Machine-learning estimates, not calculations

Calculations on CoPt (100) covered by Ga (111) with surrogate r²SCAN+rVV10 yield a work of separation per unit area of 3.78 J/m^2.
With surrogate r²SCAN+rVV10, we obtain for Li (110) bonded to ZnTiO3 (10−14) (ilmenite structure) (remark: this method failed a lab check: a work of adhesion's change between two substrates) an interface separation energy of 1.92 J/m^2.
Calculations on Fm-3m Ir2P(111) on Fm-3m Na2Te(110) with surrogate r²SCAN+rVV10 (remark: this method failed a lab check: work of separation) yield a work of separation per unit area of 1.08 J/m^2.
Calculations on HfSe2 (0001) covered by WC (10-10) with surrogate r²SCAN+rVV10 (remark: this method failed a lab check: work of separation) yield a work of separation per unit area of 0.4 J/m^2.
Calculations on hexagonal NbN (10-10) covered by Ti5Te4 (110) with surrogate r²SCAN+rVV10 yield a work of separation per unit area of 1.19 J/m^2.
With surrogate r²SCAN+rVV10, we obtain for Ba2ZnAs2 (110) covered by Hf3Si2 (110) (remark: this method failed a lab check: work of separation) a work of separation per unit area of 1.37 J/m^2.
Calculations on Au (100) covered by Hf3Ge (100) with surrogate r²SCAN+rVV10 yield a work of separation per unit area of 3.89 J/m^2.
Calculations on YCo5 (11-21) covered by In (101) with surrogate r²SCAN+rVV10 yield a work of separation per unit area of 2.79 J/m^2.
Calculations on CoAsS (010) covered by MnSb (10-10) with surrogate r²SCAN+rVV10 (remark: this method failed a lab check: work of separation) yield a work of separation per unit area of 1.18 J/m^2.
Calculations on SeO2 (100) covered by NiGe (001) with surrogate r²SCAN+rVV10 (remark: this method failed a lab check: work of separation) yield a work of separation per unit area of 0.64 J/m^2.
Calculations on Cu6Sn5 (100) covered by TaTe2 (20-1) with surrogate r²SCAN+rVV10 yield a work of separation per unit area of 0.71 J/m^2.
Calculations on Ta5Si3 (110) covered by HfSi (001) with surrogate r²SCAN+rVV10 yield a work of separation per unit area of 4.21 J/m^2.
Calculations on Ba3SiO5 (001) covered by LiPb (01-12) with surrogate r²SCAN+rVV10 (remark: this method failed a lab check: work of separation) yield a work of separation per unit area of 0.59 J/m^2.
Calculations on BaMoO3 (100) covered by Zr3Te (100) with surrogate r²SCAN+rVV10 yield a work of separation per unit area of 3.04 J/m^2.
Calculations on YGe (010) covered by CoGe (110) with surrogate r²SCAN+rVV10 yield a work of separation per unit area of 2.69 J/m^2.
With surrogate r²SCAN+rVV10, we obtain for NiSb (10-11) covered by Sr (10-10) a work of separation per unit area of 1.99 J/m^2.
With surrogate r²SCAN+rVV10, we obtain for SrGd2O4 (100) covered by Nb2B3 (010) (remark: this method failed a lab check: work of separation) a work of separation per unit area of 1.48 J/m^2.
With surrogate r²SCAN+rVV10, we obtain for Cs2PtC2 (10-10) covered by Ge2ON2 (100) a work of separation per unit area of 1.09 J/m^2.
With surrogate r²SCAN+rVV10, we obtain for CuSe2 (010) covered by TaN (10-10) (P-62m) a work of separation per unit area of 2.57 J/m^2.
Calculations on TlF (001) covered by IrO2 (110) with surrogate r²SCAN+rVV10 (remark: this method failed a lab check: work of separation) yield a work of separation per unit area of 1.01 J/m^2.
With surrogate r²SCAN+rVV10, we obtain for Rh (001) bonded to TiO2 (110) (brookite structure) (remark: this method failed a lab check: a work of adhesion's change between two substrates) an interface separation energy of 1.59 J/m^2.
With surrogate r²SCAN+rVV10, we obtain for ErMg (100) covered by Pa (101) a work of separation per unit area of 2.54 J/m^2.
With surrogate r²SCAN+rVV10, we obtain for CaS (100) covered by Sr2Ru3O10 (10-1) (remark: this method failed a lab check: work of separation) a work of separation per unit area of 1.11 J/m^2.
Calculations on Pnma Ru4Si3(001) on P-3m1 TiTe2(0001) with surrogate r²SCAN+rVV10 yield a work of separation per unit area of 1.11 J/m^2.
With surrogate r²SCAN+rVV10, we obtain for trigonal GeO2 (01-11) covered by YZn (110) (remark: this method failed a lab check: work of separation) a work of separation per unit area of 3.46 J/m^2.
With surrogate r²SCAN+rVV10, we obtain for TaC (100) covered by InTe (111) a work of separation per unit area of 0.96 J/m^2.
With surrogate r²SCAN+rVV10, we obtain for FeF2 (101) covered by Ag2F (10-10) (remark: this method failed a lab check: work of separation) a work of separation per unit area of 0.93 J/m^2.
Calculations on InGaO3 (11-20) covered by LaCd (110) with surrogate r²SCAN+rVV10 (remark: this method failed a lab check: work of separation) yield a work of separation per unit area of 2.84 J/m^2.
Calculations on P6/mmm YCu5(0001) on F-43m ScNiBi(110) with surrogate r²SCAN+rVV10 (remark: this method failed a lab check: work of separation) yield a work of separation per unit area of 2.46 J/m^2.
Calculations on rhombohedral LaAlO3 (01-12) covered by BiOCl (001) with surrogate r²SCAN+rVV10 yield a work of separation per unit area of 0.45 J/m^2.
With surrogate r²SCAN+rVV10, we obtain for Au (001) bonded to N-terminated Ta2N (0001) (ε-Fe2N structure) (remark: this method has passed no lab check, and failed one on pairs that react) an interface separation energy of 1.53 J/m^2.
With surrogate r²SCAN+rVV10, we obtain for AgInTe2 (001) covered by RuSi (100) a work of separation per unit area of 1.72 J/m^2.